Values estimated by a neural network for known or invented materials (not first-principles results).

Q: What does ML-DFT-r2SCAN give for H₇Mg₂Mn (space group P4₂nm)?
A: The estimated Eg is 1.89 eV.

Q: What does ML-DFT-r2SCAN give for the (001) surface of KHf4Nb2N9 (space group C2/m)?
A: The surface energy per unit area is 0.42 J m⁻².

Task: estimate the ML-DFT-r2SCAN result for amorphous Hf–H (95 at.% Hf and 5 at.% H, density 2.427 g/cm³) (remark: a learned potential made the glass).
Answer: total dielectric constant (electronic + ionic) 16.6

Q: What does ML-DFT-r2SCAN give for ScIn₃/SiGe(110)?
A: The areal energy density of the interface is 0.59 J m⁻².